A fitted model's guesses for materials that may not exist

* CdBe2S3 (Imm2, no. 44): ML-r2SCAN+rVV10 and r2SCAN largest shear d 2.77 pC/N